{"formula": "a-Si₃₁.₅Ta₆.₉O₂₄N₃₇.₆", "xc": "ML-r2SCAN+rVV10", "remark": "a learned potential made the glass", "E_form [eV/atom]": -1.75}
{"formula": "a-Si₂₉.₈Li₇O₆₃.₂", "xc": "ML-r2SCAN+rVV10", "remark": "a learned potential made the glass", "E_form [eV/atom]": -2.91}
{"formula": "amorphous boron-tellurium-selenium (32 at.% B, 51 at.% Te and 17 at.% Se)", "xc": "ML-r2SCAN+rVV10", "remark": "a learned potential made the glass", "E_form [eV/atom]": -0.03}
{"formula": "a-Si₁₆.₅P₁₁Ga₄.₈O₆₇.₇", "xc": "ML-r2SCAN+rVV10", "remark": "a learned potential made the glass", "E_form [eV/atom]": -2.61}
{"formula": "a-B:H (84 at.% B and 16 at.% H, 1.854 g/cc)", "xc": "ML-r2SCAN+rVV10", "remark": "a learned potential made the glass", "E_form [eV/atom]": 0.18}
{"formula": "a-Ba₄₆.₃In₃O₅₀.₇", "xc": "ML-r2SCAN+rVV10", "remark": "a learned potential made the glass", "E_form [eV/atom]": -2.69}
{"formula": "amorphous La67Sr33 oxide", "xc": "ML-r2SCAN+rVV10", "remark": "a learned potential made the glass", "E_form [eV/atom]": -3.41}
{"formula": "amorphous Ti50Ir42H8 at 2.849 g/cm³", "xc": "ML-r2SCAN+rVV10", "remark": "a learned potential made the glass", "E_form [eV/atom]": -0.56}